Surrogate-model predictions

| formula | symmetry | case | method | remark | result |
|---|---|---|---|---|---|
| zircon-type HfSiO4 | - | Ni at an interstitial site with an extra Cl atom between lattice sites as its nearest neighbour | ML-HSE06 | - | binding energy, neutral complex from neutral partners 0.95 eV |
| rhombohedral LaAlO3 | R-3c | Ta_Al substitutional defect and Lu at a site normally held by Al on neighbouring sites | estimated HSE06 | - | binding energy for E_F pinned at the valence band's top -0.13 eV |
| monoclinic ZrO2 | - | Sb_Zr-Zn_Zr complex | estimated HSE06 | - | binding energy (positive if they attract) (Fermi level at the host's own trapped hole's level) 0.07 eV |
| wurtzite GaN | - | Si_N substitution next to Sr replacing a Ga atom | ML-HSE06 | shallow levels aren't counted | ε(0/-1) referenced to the valence band edge 1.76 eV |
| polar orthorhombic HfO2 | - | Fe_Hf-N_O pair | ML-estimated HSE06 | shallow levels aren't counted | (+5/+4) level measured from the valence band maximum 0.78 eV |
| Cu2O | Pn-3m | single Lu atom replacing Cu directly beside P occupying one O site | surrogate HSE06 | shallow levels aren't counted | (+1/0) level measured from the valence band maximum 1.78 eV |
| GeO2 | - | I(O) diffusing via V(O) in charge state +3, α-quartz | estimated r2SCAN | - | energy barrier for diffusion (excluding formation) 2.89 eV |
| Hf0.5Zr0.5O2 in hafnia's polar orthorhombic form, with Hf and Zr in alternate (001) planes | - | N interstitial beside a Cu atom occupying a Hf site | surrogate HSE06 | - | binding energy associated with Cu_Hf(0) + N_i(+3) → Cu_Hf–N_i(+3) 2.45 eV |